Note: every value here is a machine-learned estimate of the named method's result; none was calculated or measured. Some random noise has been added.

This section concerns bixbyite Y2O3 with an interstitial Hf atom sitting right next to Be on the Y sublattice, whose binding energy (drop in energy from two distant neutral defects to one neutral pair) in surrogate HSE06 is 7.8 eV.
For an extra Ti atom between lattice sites and one Zn atom in an interstitial position in adjacent positions in the GaSb (F-43m) lattice, surrogate HSE06 gives the defect-pair binding energy (all species neutral, positive for attraction) as about 1.1 eV.
Surrogate r2SCAN relaxed work of adhesion for the CuPd(110)/IrO2(100) (rutile structure) interface after the addition of H at 11.8 atoms per nm² (remark: not checked against measurements): 1.2 J/m².
Evaluating the pair stabilization energy (energy saved by combining two neutral defects into a neutral complex) for the first-neighbour pair formed by an extra vanadium atom between lattice sites and the Mn interstitial in polar orthorhombic HfO2 with surrogate HSE06 gives about 0.9 eV.
The entry for an interstitial B atom at the Bi/Si(001) interface (remark: an idealized interface) records the surrogate r2SCAN minimum segregation energy (interface minus semiconductor interior, at the most favourable site) as about -2.3 eV.
In surrogate r2SCAN, the work of separation (relaxed separated slabs minus the joined interface, per unit area, with the impurity on its preferred side) associated with the interface between Ru(0001) and C54-type TiSi2(010) containing C at a dose of 1.4e15 cm^-2 (remark: not checked against measurements) is 2.7 J/m².
Note that the surrogate HSE06 interstitial trapping energy (energy before capture minus energy after, neutral charge states throughout) for the O interstitial trapped by a monovacancy with two N substituted in its first shell in Si (Fd-3m) is 2.6 eV.
For the segregation energy (minimum dopant energy over interface sites minus its energy within the semiconductor) for Sb on the Ge sublattice located at the Ge(001)/amorphous La0.6Al0.4O1.5 boundary (remark: an idealized interface; a learned potential made the glass), the surrogate r2SCAN value is about -0.2 eV.
Surrogate HSE06 predicts the pair dissociation energy (energy needed to split the neutral pair into isolated neutral defects) for the first-neighbour pair formed by O occupying one Si site and the Ta interstitial in SiGe, ordered as zinc blende (the real alloy is random) to be 2.7 eV.
[surrogate r2SCAN] The separation energy per unit area (after relaxation, impurity kept on the side that minimizes the energy) for the Sc(0001)-on-bixbyite-type In2O3(110) interface carrying Cl at 0.33 monolayer coverage (remark: not checked against measurements) is 5.0 J/m².
At the surrogate HSE06 level, the complex binding energy (sum of the two neutral formation energies minus that of the neutral pair) for the nearest-neighbour configuration of substitutional Zn on the Sr site and Re at a site normally held by Sr in tetragonal SrTiO3 is 0.6 eV.
In the case of Rh(001)/AlF3(10-10) (rhombohedral trifluoride structure) with H at 0.94 monolayer coverage between film and substrate (remark: this method failed a lab check: a work of adhesion's change between two substrates), the interfacial work of separation from surrogate r2SCAN+rVV10 is 0.3 J/m2.
The surrogate HSE06 data give the binding energy (neutral pair relative to its separate neutral parts, positive if bound) for the nearest-neighbour configuration of Sb at a site normally held by C and a single Mn atom replacing C in diamond as about 4.4 eV.
